| Compound | Symmetry | Case | Functional | Remark | Result |
|---|---|---|---|---|---|
| ZrIr3 (100)/Y3Ge5 (011) | - | - | ML-r2SCAN+rVV10 | this method failed a lab check | ideal work of separation (W_sep) 4.37 J/m^2 |
| Ir2P on 6H-SiC(0001) | - | - | ML-r2SCAN with HSE06 band edges | this method failed a lab check | Schottky barrier Φ_n 1.38 eV |
| orthorhombic V4PtC2 | Cmcm, orthorhombic | - | ML-r2SCAN, quasi-harmonic to first order | - | direction-averaged linear expansion coefficient α_L(300 K) computed with the r2SCAN functional 7.0 ppm/°C |
| Be3Ba on amorphous Al2O3 | - | - | ML-r2SCAN meta-GGA | a learned potential made the glass | rigid work of separation 1.97 J/m^2 |
| HfSiS contact to single-layer TiS3 | - | - | ML-r2SCAN+rVV10 with HSE06 band edges | this method failed a lab check | Schottky barrier Φ_n 0.30 eV |
| Ta2B/BP (001) Schottky junction | - | - | ML-r2SCAN with HSE06 band edges | this method failed a lab check | Schottky barrier Φ_n 1.02 eV |
| triclinic Sr4Ti3NbIr2Pd6(13-4) surface | P1, triclinic | - | ML-RPBE | - | DFT (RPBE) adsorption energy for N* -1.51 eV |
| Cu2ZnGeTe4 (001)/GaAs (111)B heterointerface | - | - | ML-r2SCAN+rVV10 with HSE06 band edges | - | VBO (Cu2ZnGeTe4 relative to GaAs) -0.11 eV |
| Ta2Se | Immm | - | ML-r2SCAN+rVV10 | - | ΔE_f -0.45 eV atom⁻¹ |
| monoclinic CaPbO2 | P2_1/c, monoclinic | temperature: 300 | ML-r2SCAN+rVV10 | - | average lattice thermal conductivity κ_L at 300 K without isotope scattering (Boltzmann transport equation, r2SCAN) 3.3 W/(m K) |
| face-centered cubic Zn | - | Mo in dilute solid solution | ML-r2SCAN meta-GGA | - | ΔH_sol (elemental solute reference) 1.16 eV |
| cubic Ca3ZnSe4 | P-43m, cubic | - | ML-r2SCAN+rVV10 | - | average linear thermal expansion coefficient at 300 K 5.6 ppm/°C |